Neural-network predictions for known or invented materials (not first-principles results)

Crystal & Space group & System & Functional & Result \\
\hline
Tl2MgF6 & Fm-3m & - & ML-r2SCAN+U & electron Fröhlich coupling constant 6 \\
Ac4Tm4Si2Se3O14 & Cmcm & 300 K & ML-r2SCAN & off-diagonal contribution to lattice thermal conductivity in percent 16 \\
La2Au3Zn6 & P-62m & - & ML-r2SCAN & formation enthalpy with spin-orbit coupling -0.5 eV/atom \\
MgSn(SO4)3 & R3c & - & ML-r2SCAN & hole Fröhlich parameter α_h 11 \\
RbTeS2 & P1 & - & ML-r2SCAN+rVV10 shifted to the HSE06 gap & refractive index n (λ → ∞) 2.6 \\
Cu2NiO3 & Cmmm & at 300 K & ML-r2SCAN+U & lattice thermal diffusivity 6 mm²/s \\
C13H24ClNS & P-1 & - & ML-r2SCAN+rVV10 shifted to the HSE06 gap & direct absorption onset at α = 10 μm⁻¹ 5.4 eV \\
Sr2WO4S & Pna2_1 & - & ML-r2SCAN shifted to the HSE06 gap & Abbe no. 19 \\
TaNiPtCu & I-4m2 & - & ML-r2SCAN & minimum unscreened ħω_p over polarizations 1.9 eV \\
La3ZrB7 & Cmcm & - & ML-r2SCAN & C_abs/V of a small sphere in water (700–1350 nm) 6.4 μm²/μm³ \\
Ca3ScAu4 & P4/mmm & - & ML-r2SCAN & lowest plasmon energy 11 eV \\
Ti3Rh5 & Pbam & - & ML-r2SCAN & stiffness matrix element C33 331 GPa \\